At the ML-GW (G0W0 from r²SCAN) level, Ir2Cu3TlMnS6 (P21/c, #14) shows an estimated energy gap of 0.98 eV.
According to ML-HSE06+D3, Ca4SiN4 (P-1, #2) has an estimated energy gap of 2.48 eV.
At the ML-DFT-HSE06 level, CsC6O3NH4 (P21/c, #14) shows an estimated energy gap of 3.42 eV.
At the ML-G0W0 with spin-orbit coupling level, RbGaSe2 (P2/m) shows an estimated energy gap of 3.29 eV.
At the ML-DFT-HSE06 level, SnNb2SiTe2 (P-4m2, #115) shows an estimated energy gap of 0.00 eV.
At the ML-DFT-HSE06 level, W12ScMg2SIO31 (C2, #5) shows an estimated energy gap of 1.35 eV.
At the ML-DFT-HSE06 level, DyAuTeS (P3m1) (remark: 4f levels left out) shows an estimated energy gap of 1.53 eV.
According to ML-DFT-HSE06, BiCrSbO6 (C2) has an estimated energy gap of 1.72 eV.
At the ML-DFT-HSE06 level, MnNa2GeSe4 (I-4, #82) shows an estimated energy gap of 2.60 eV.
At the ML-DFT-HSE06 level, YTaRu3OSn2 (Pmm2, #25) shows an estimated energy gap of 0.07 eV.
According to ML-DFT-HSE06, TiAg2K2S4 (C222, #21) has an estimated energy gap of 2.51 eV.
At the ML-DFT-HSE06 level, VCoO4 (P42/m, #84) shows an estimated energy gap of 2.68 eV.
According to ML-DFT-HSE06, CaGe2O3(O2) (Pmmn) has an estimated energy gap of 4.74 eV.
At the ML-DFT-HSE06 level, Rb2InPuS6 (Fm-3m) shows an estimated energy gap of 0.91 eV.
At the ML-DFT-HSE06 level, CuSbNbF6 (P42nm, #102) shows an estimated energy gap of 1.43 eV.
According to an ML model of an optimally tuned hybrid with spin-orbit coupling, Al2MgB28 (Cm, #8) has an estimated energy gap of 1.39 eV.